Calculated results with some random noise added

1. zinc-blende GaAs, substitutional gallium on the arsenic sublattice next to magnesium replacing a gallium atom: approximate HSE06 binding energy (positive if they attract) (Ga_As(0) + Mg_Ga(-1) → Ga_As–Mg_Ga(-1)) 0.21 eV
2. monoclinic HfO2, S-on-O substitution directly beside a single Zr atom replacing Hf: approximate HSE06 binding energy, neutral complex from neutral partners -0.27 eV
3. zinc-blende GaSb, Be on the Ga sublattice adjacent to Be substituting for Ga: approximate HSE06 charge-neutral pair binding energy -0.38 eV
4. alpha-Al2O3 (space group R-3c), complex of a N_O substitution and substitutional zinc on the aluminum sublattice: approximate HSE06 association energy for N_O(+1) + Zn_Al(-1) → N_O–Zn_Al(0) 0.81 eV
5. HfZrO4 (space group Pc), interstitial O atom next to the F-on-O substitution, an ordered alloy: approximate HSE06 (remark: F_O–O_i(-1) has rearranged away from the named sites; the host may rearrange around F_O–O_i(-3)) location of ε(-1/-3) above the valence band edge 5.06 eV
6. 2H-MoS2, N_S-W_Mo pair: approximate HSE06 0/-1 thermodynamic level (from VBM) 0.34 eV
7. rutile SnO2 (space group P42/mnm), Al on Sn's site next to Ga on Sn's site: approximate HSE06 (remark: the host may rearrange around Al_Sn–Ga_Sn(+1); a lower state of Al_Sn–Ga_Sn(+1) may be missing) pair binding energy at total charge +1 1.44 eV
8. rock-salt MgO, Li_Mg-Li_Mg complex: approximate HSE06 binding energy (positive if they attract) (Li_Mg(-1) + Li_Mg(-1) → Li_Mg–Li_Mg(-2)) -0.59 eV
9. HfSiO4, Be on interstitial sites in charge state +2, zircon-type: approximate HSE06 diffusion barrier (along [0 0 1]) 0.72 eV
10. wurtzite GaN, one Cd atom in place of a host Ga atom paired with Cd occupying one Ga site at nearest-neighbour distance: approximate HSE06 (0/-1) level measured from the valence band maximum 0.5 eV
11. w-AlN, Ga_Al substitutional defect with the S_N substitutional defect as its nearest neighbour: approximate HSE06 complex binding energy, Ga_Al(0) + S_N(+1) → Ga_Al–S_N(+1) 0.01 eV
12. α-quartz SiO2, hafnium replacing a silicon atom next to zirconium substituting for silicon: approximate HSE06 neutral-state association energy -1.16 eV
13. alpha-Ge, interstitial H and Si substituting for Ge on neighbouring sites: approximate HSE06 +1/-1 ionization level above the VBM 0.75 eV
14. fluorite CaF2, O atom occupying a F site next to a H interstitial: approximate HSE06 +1/0 thermodynamic level below the CBM 7.29 eV
15. SnO (space group P4/nmm), As in interstitial configuration [-1], tetragonal: approximate HSE06 migration enthalpy (within the (0 0 1) plane) 0.93 eV
16. fcc Ni, Pt_Ni-V_Ni pair: approximate r2SCAN energy barrier for diffusion (excluding formation) (in all three dimensions) 1.35 eV